## CaMg2Zn16Cd2Ga3 in Cmmm, #65
ML-r2SCAN results
absorptive part ε_2 of the complex permittivity for 633 nm light: 31.3

## Y2Te3I6O6 in Fmm2
ML-r2SCAN results
elastic stiffness C13: 12 GPa

## K2ScGaI6 in R-3
ML-r2SCAN+rVV10 shifted to the HSE06 gap results
birefringence in the long-wavelength limit: 0.033

## C8H2Mo2O6 in R-3, #148
ML-r2SCAN+rVV10 results
estimated band-gap deformation potential dE_g/d ln V: 0.61 eV

## Li2Au3Zn intermetallic in Cm, #8
ML-r2SCAN results
imaginary dielectric function ε_2 (interband only) at 1 eV: 35.2

## Fe4Ni3Ir intermetallic in C2/c, #15
ML-r2SCAN results
DOS at the Fermi level: 0.69 per eV per atom

## rubidium lanthanum magnesium selenide (RbLaMgSe3) in P-1, #2
ML-r2SCAN results
estimated direct gap E_g^dir: 2.96 eV

## neodymium tin arsenide (Nd12Sn4As3) in P-62m, #189
ML-r2SCAN results
visible light transmittance of a 10 nm film: 30.3 %

## titanium gallium iron boride (Ti4GaFe4B4) in Cmcm, #63
ML-r2SCAN results
DOS(E_F): 0.373 per eV per atom

## K10Hf3Al2SnO16 in P1, #1
ML-r2SCAN results
energy of formation including the spin-orbit interaction: -2.59 eV/atom

## yttrium platinum selenide (Y2PtSe4) in P4_2/mnm, #136
ML-r2SCAN+rVV10 and r2SCAN results
polaronic binding energy of a hole: 33 meV

## Ho3ZrSc4 intermetallic in P4/mmm, #123
ML-r2SCAN results
remark: probably metallic, and in good metals electrons carry most of the heat
lower limit of lattice thermal conductivity: 0.516 W/m-K